Neural-network predictions for real and hypothetical materials.

Crystal, Method, Remark, Density [g/cm³]
amorphous Al51Si41P8 oxide, ML-r2SCAN+rVV10, a learned potential made the glass, 2.57
"melt-quenched amorphous B-Hf-O-N (cation ratio B:Hf = 88:12, N/(N+O) = 0.06)", ML-r2SCAN+rVV10, a learned potential made the glass, 2.93
melt-quenched amorphous GeLuSiOx (Ge:Lu:Si = 54:34:12), ML-r2SCAN+rVV10, a learned potential made the glass, 5.67
melt-quenched amorphous InGaSiOx (In:Ga:Si = 43:34:23), ML-r2SCAN+rVV10, a learned potential made the glass, 5.25
amorphous Si13Te67S20, ML-r2SCAN+rVV10, a learned potential made the glass, 4.67
melt-quenched amorphous indium gallium aluminum oxide (In0.59Ga0.23Al0.18O1.5), ML-r2SCAN+rVV10, a learned potential made the glass, 5.95
"melt-quenched amorphous Zn–Sb–Se (10 at.% Zn, 52 at.% Sb and 38 at.% Se)", ML-r2SCAN+rVV10, a learned potential made the glass, 5.58
amorphous P21Ge32Ga39Se8, ML-r2SCAN+rVV10, a learned potential made the glass, 4.89
melt-quenched amorphous SiZnPOx (Si:Zn:P = 38:32:30), ML-r2SCAN+rVV10, a learned potential made the glass, 3.00
amorphous Al32Mg29Ti22B17 oxide, ML-r2SCAN+rVV10, a learned potential made the glass, 3.10
"a-Fe–Co–Hf–B (63 at.% Fe, 13 at.% Co, 10 at.% Hf and 14 at.% B)", ML-r2SCAN, a learned potential made the glass, 8.79
melt-quenched amorphous SiBPbYOx (Si:B:Pb:Y = 48:26:18:8), ML-r2SCAN+rVV10, a learned potential made the glass, 3.75
amorphous Co67Hf33 oxide, ML-r2SCAN+rVV10, a learned potential made the glass, 7.37
melt-quenched amorphous TePbNbSiOx (Te:Pb:Nb:Si = 39:29:26:6), ML-r2SCAN+rVV10, a learned potential made the glass, 5.90
"a-Pt–Cr–B (74 at.% Pt, 10 at.% Cr and 16 at.% B)", ML-r2SCAN, a learned potential made the glass, 14.65
melt-quenched amorphous BiLaSiOx (Bi:La:Si = 58:30:12), ML-r2SCAN+rVV10, a learned potential made the glass, 7.14
amorphous As62Si38 oxide, ML-r2SCAN+rVV10, a learned potential made the glass, 3.37
melt-quenched amorphous PAlHfOx (P:Al:Hf = 45:43:12), ML-r2SCAN+rVV10, a learned potential made the glass, 3.33
"a-W–Zr–Au (50 at.% W, 37 at.% Zr and 13 at.% Au)", ML-r2SCAN, a learned potential made the glass, 13.30
"melt-quenched amorphous Ga–Ge–Se (37 at.% Ga, 17 at.% Ge and 46 at.% Se)", ML-r2SCAN+rVV10, a learned potential made the glass, 4.93
"melt-quenched amorphous Si-Al-Ca-O-N (cation ratio Si:Al:Ca = 69:17:14, N/(N+O) = 0.45)", ML-r2SCAN+rVV10, a learned potential made the glass, 2.84
melt-quenched amorphous ZnGeTeOx (Zn:Ge:Te = 73:22:5), ML-r2SCAN+rVV10, a learned potential made the glass, 5.26
melt-quenched amorphous lanthanum aluminum oxide (La0.51Al0.49O1.5), ML-r2SCAN+rVV10, a learned potential made the glass, 4.99
"melt-quenched amorphous Y-Al-Si-O-N (cation ratio Y:Al:Si = 39:38:23, N/(N+O) = 0.31)", ML-r2SCAN+rVV10, a learned potential made the glass, 3.97
melt-quenched amorphous SnGaGeOx (Sn:Ga:Ge = 63:19:18), ML-r2SCAN+rVV10, a learned potential made the glass, 6.01
"melt-quenched amorphous Si-Y-Al-O-N (cation ratio Si:Y:Al = 57:23:20, N/(N+O) = 0.42)", ML-r2SCAN+rVV10, a learned potential made the glass, 3.51
"melt-quenched amorphous Al–Si–B–N (17 at.% Al, 2 at.% Si, 25 at.% B and 56 at.% N)", ML-r2SCAN, a learned potential made the glass, 2.96
amorphous Si57K27P16 oxide, ML-r2SCAN+rVV10, a learned potential made the glass, 2.28
"melt-quenched amorphous Nb–Sb–Se (16 at.% Nb, 39 at.% Sb and 45 at.% Se)", ML-r2SCAN+rVV10, a learned potential made the glass, 5.46
"melt-quenched amorphous W–Te–Se–S (18 at.% W, 54 at.% Te, 23 at.% Se and 5 at.% S)", ML-r2SCAN+rVV10, a learned potential made the glass, 5.97
melt-quenched amorphous Si17.7Ti9.3Zr6.3O66.7, ML-r2SCAN+rVV10, a learned potential made the glass, 3.15
amorphous Al69Mg18Si13 oxide, ML-r2SCAN+rVV10, a learned potential made the glass, 3.00